ML-HSE06 with spin–orbit coupling predicts that the In0.0625Al0.125Ga0.8125N/AlN interface (substrate: GaN(10−10)) (remark: this method failed a lab check) has a CBM of AlN relative to In0.0625Al0.125Ga0.8125N of 1.2 eV. ML-r2SCAN meta-GGA gives Ca2Zr10Zn3Ru5 (space group P4/mmm) a free-carrier plasma frequency of 2.5 eV. ML-HSE06 hybrid DFT predicts that AlHg2AgSe4 (space group No. 121) has a predicted band-gap energy of 1.0 eV. ML-r2SCAN+rVV10, quasi-harmonic to first order predicts that Mo3Te4S2 (space group No. 12) has an α_V/3 at 300 K (r2SCAN) of 10 ×10⁻⁶ K⁻¹. ML-r2SCAN meta-GGA predicts that a dilute Rh solute in fcc aluminium has a solution energy E_sol (elemental solute reference) of -2.2 eV. an ML model of the study of adsorption in HSE06 (starting from r2SCAN's structures) predicts that the (102) surface of Mg2CuAl (space group P4mm) has an energy of adsorption of CH3 from the Heyd–Scuseria–Ernzerhof (HSE06) functional of 0.5 eV. ML-r2SCAN meta-GGA predicts that InZr8 (space group No. 139) has a K_0 of 92 GPa. an ML model of a learned potential predicts that melt-quenched amorphous Ga–Ni–Ge–Se (12 at.% Ga, 11 at.% Ni, 20 at.% Ge and 57 at.% Se) has a mass density ρ_m of 4.5 g cm⁻³.